C26H22Br4O2 (P-1) by ML-r2SCAN+rVV10 → electron band mass 4.9 m0
ordered K0.5Na0.5NH2SO3 (P21) by ML-r2SCAN meta-GGA → electron band mass 0.56 m0
Pb6NpO12 (R-3) by ML-r2SCAN meta-GGA → electron band mass 5.6 m0
V2Rb3Cl9 (P63/mmc) by ML-r2SCAN+U+rVV10 → electron band mass 12.0 m0